Estimated by a model fitted to DFT

- Pnma Pd3B(001) on P21/c Pd7Se2(001): surrogate r²SCAN+rVV10 ideal work of separation 2.7 J m-2
- cubic YSb(100)/hexagonal Ti₂InN(0001) stack: surrogate r²SCAN+rVV10 ideal work of separation 2.5 J m-2
- hexagonal Ti₂AlC(0001)/orthorhombic Rb₂PtS₂(001) stack: surrogate r²SCAN+rVV10 (remark: this method failed a lab check: work of separation) ideal work of separation 0.4 J m-2
- antifluorite Na₂O(111)/cubic BAs(110) stack: surrogate r²SCAN+rVV10 ideal work of separation 0.4 J m-2
- Pnma Ru2Si(010) on Ia-3 Ho2O3(110): surrogate r²SCAN+rVV10 (remark: this method failed a lab check: work of separation) ideal work of separation 1.6 J m-2
- B2 VTc(100)/hexagonal Hf₂S(101̄2) stack: surrogate r²SCAN+rVV10 ideal work of separation 4.3 J m-2
- hexagonal Re(0001)/rhombohedral RbHoS₂(0001) stack: surrogate r²SCAN+rVV10 (remark: this method failed a lab check: work of separation) ideal work of separation 0.4 J m-2
- β-Mo₂N(101)/tetragonal TiAl(110) stack: surrogate r²SCAN+rVV10 ideal work of separation 4.1 J m-2
- C2/m Nb6C5(11-1) on Cmcm SrSn(010): surrogate r²SCAN+rVV10 ideal work of separation 2 J m-2
- cubic ZrO₂(110)/half-Heusler YNiSb(110) stack: surrogate r²SCAN+rVV10 ideal work of separation 2 J m-2
- rhombohedral CaPtF₆(011̄2)/rhombohedral Ba₃As₂O₈(0001) stack: surrogate r²SCAN+rVV10 ideal work of separation 0.3 J m-2
- cubic Mo₃Ga(111)/orthorhombic PtSi(100) stack: surrogate r²SCAN+rVV10 ideal work of separation 4.5 J m-2
- hexagonal Ta₃AlC₂(0001)/cubic Cu₃Au(100) stack: surrogate r²SCAN+rVV10 ideal work of separation 4.6 J m-2
- Fm-3m Pt(100) on Cmc21 Cs2Se3(110): surrogate r²SCAN+rVV10 (remark: this method failed a lab check: work of separation) ideal work of separation 1.4 J m-2
- Fm-3m TaC(100) on P41212 Ti5Si4(001): surrogate r²SCAN+rVV10 ideal work of separation 2.2 J m-2
- Fd-3m Ge(110) on I4mm BaSrTi2O6(100) [perovskite (110)]: surrogate r²SCAN+rVV10 ideal work of separation 1.2 J m-2
- tetragonal Sn(110)/hexagonal Sc₂O₂S(0001) stack: surrogate r²SCAN+rVV10 (remark: this method failed a lab check: work of separation) ideal work of separation 0.3 J m-2
- hexagonal Nb₃Se₄(101̄0)/orthorhombic Sr₂SnS₄(100) stack: surrogate r²SCAN+rVV10 (remark: this method failed a lab check: work of separation) ideal work of separation 1.3 J m-2
- tetragonal Y₂BiO₂(001)/cubic CaS(100) stack: surrogate r²SCAN+rVV10 (remark: this method failed a lab check: work of separation) ideal work of separation 1.1 J m-2
- orthorhombic W₂C(010)/brownmillerite-type Ca₂Al₂O₅(010) stack: surrogate r²SCAN+rVV10 (remark: this method failed a lab check: work of separation) ideal work of separation 2.4 J m-2
- R-3m B13C2(0001) on Fd-3m MgCu2(111): surrogate r²SCAN+rVV10 ideal work of separation 3.3 J m-2
- tetragonal ZnSnAs₂(110)/cubic RbF(100) stack: surrogate r²SCAN+rVV10 ideal work of separation 0.2 J m-2
- hexagonal TiB₂(101̄2)/orthorhombic YF₃(010) stack: surrogate r²SCAN+rVV10 (remark: this method failed a lab check: work of separation) ideal work of separation 0.8 J m-2
- P6/mmm Li3N(11-20) on Pc Ag2ZnSiS4(010): surrogate r²SCAN+rVV10 ideal work of separation 1.6 J m-2